crystal & method & shortest nearest-neighbour distance across the interface [Å] \\
\hline
fluorite ThO$_{2}$(111) with a fcc Co(110) overlayer & ML-r2SCAN+rVV10 & 1.99 \\
hexagonal MnSb(10$\bar{1}$0) with a tetragonal SrNb$_{4}$O$_{6}$(001) overlayer, lattice match 2 & ML-r2SCAN+rVV10 & 3.08 \\
hexagonal AuSn(0001) with a cubic ZnSe(110) overlayer & ML-r2SCAN+rVV10 & 2.49 \\
Fm-3m Cu(100) on C2/m HgCdO2(100) & ML-r2SCAN+rVV10 & 1.95 \\
Pm-3n Nb3Pt(100) on P63/mmc Os(10-10) & ML-r2SCAN+rVV10 & 2.53 \\
monoclinic TaAs$_{2}$(20$\bar{1}$) with a tetragonal NbTe$_{4}$(100) overlayer, lattice match 2 & ML-r2SCAN+rVV10 & 2.65 \\
cubic BaSnO$_{3}$(110) with a trigonal TiTe$_{2}$(0001) overlayer & ML-r2SCAN+rVV10 & 2.95 \\
zinc-blende AlSb(110) with a hexagonal SrPd$_{5}$(0001) overlayer & ML-r2SCAN+rVV10 & 2.38 \\
tetragonal NaMgAs(001) with a tetragonal CuMnAs(110) overlayer & ML-r2SCAN+rVV10 & 2.55 \\
cubic ZnS(110) with a trigonal SiTe$_{2}$(01$\bar{1}$1) overlayer & ML-r2SCAN+rVV10 & 2.47 \\
cubic GaP(110) with an A15 Nb$_{3}$Te(100) overlayer & ML-r2SCAN+rVV10 & 2.45 \\
antiperovskite K$_{3}$AuO(110) with a hexagonal InN(0001)A overlayer & ML-r2SCAN+rVV10 & 2.14 \\